Machine-learning estimates for real and hypothetical materials (not calculations).

Mg1 Se3 Zn2 (space group Imm2), (010) surface plane
functional: ML-r2SCAN+rVV10
ionization energy: 6.3 eV

Ca2 Mn1 O6 (space group P2_1/m), (001) surface plane
functional: ML-r2SCAN meta-GGA
ionization energy: 5.5 eV

N2 O2 Se1 Y4 (space group C2/m), (31-2) surface plane
functional: ML-r2SCAN meta-GGA
ionization energy: 4.1 eV

Ag1 B1 Cd1 Se5 Zn2 (space group P1), (01-1) surface plane
functional: ML-r2SCAN meta-GGA
ionization energy: 5.8 eV

In6 Pb1 Sn2 Te11 (space group Cmme), (221) surface plane
functional: ML-r2SCAN meta-GGA
ionization energy: 5.2 eV

Al1 Ga9 Sb10 (space group F-43m), (100) surface plane
functional: ML-r2SCAN meta-GGA
ionization energy: 4.7 eV

Ga5 Li2 O10 (space group P-1), (001) surface plane
functional: ML-r2SCAN meta-GGA
ionization energy: 6.4 eV

Cs1 Mg1 O3 Sb1 (space group Cmc2_1), (010) surface plane
functional: ML-r2SCAN+rVV10
ionization energy: 3.6 eV